Machine-learning estimates:

ML-r²SCAN+rVV10 with HSE06 band edges run on cubic BN (100)/cubic GaSb (110) heterointerface finished: valence band lineup (BN measured from GaSb) = -2.3 eV
ML-r²SCAN+rVV10 run on Fm-3m CoSi2(110) on Cmcm BaZnOS(011), fit 2 (remark: this method failed a lab check) finished: ideal work of separation = 1.2 J m-2
ML-DFT (r2SCAN) run on Mo3Sc on amorphous Al2O3 (remark: a learned potential made the glass) finished: rigid work of separation = 3.3 J m-2
ML-r²SCAN+rVV10 run on PbHg6In8S20 (space group I-4) finished: formation energy per atom = -0.5 eV per atom
ML-r²SCAN with HSE06 band edges run on lithium niobate (LiNbO₃) (space group R3̄), Ga on the Nb site (Ga_{Nb}) (remark: further charges may be stable) finished: charge-state transition level (0/-) referenced to the VBM = 1.6 eV
ML-BEEF-vdW, on RPBE's structures run on CsSr3Ni4B4 (space group P422), (110) surface finished: BEEF-vdW hydrogen adsorption energy E_ads = -0.6 eV
ML-DFT (r2SCAN) run on MgLaP₇O₂₀ (space group C2/c) finished: hole mass = 15 m_0
ML-DFT (r2SCAN) run on FeNb gate electrode on a-HfSiO₄ (remark: a learned potential made the glass; this method failed a lab check) finished: effective work function of the metal on the dielectric = 4.1 eV